These calculated values have been blurred a little, so none is exact

approximate HSE06 predicts that substitutional calcium on the zirconium sublattice next to fluorine on the oxygen site in monoclinic ZrO2 (remark: the host may rearrange around Ca_Zr(0)) has a neutral-state association energy of 4.11 eV.
approximate HSE06 gives a vacancy on the O sublattice adjacent to the Al-on-Zr substitution in HfZrO4 (space group Pc) (an ordered alloy) a pair binding energy (Al_Zr(-1) + v_O(0) → Al_Zr–v_O(-1)) of 0.2 eV.
approximate HSE06 predicts that one H atom in an interstitial position as a nearest neighbour of Zr substituting for Al in α-Al2O3 has a binding energy in the neutral charge state of 3.57 eV.
approximate HSE06 predicts that Ga substituting for Si next to a Cr interstitial in silicon has a binding energy (positive if they attract) (between neutral defects) of 1.53 eV.
approximate HSE06 gives La on Hf's site next to Y on Hf's site in monoclinic HfO2 (space group P21/c) a Fermi-level-dependent binding energy at the conduction band's bottom of -0.2 eV.
approximate HSE06 predicts that a single F atom replacing C adjacent to a single Ti atom replacing Si in 4H-SiC has a binding energy (positive if they attract) (F_C(+1) + Ti_Si(0) → F_C–Ti_Si(+1)) of 0.68 eV.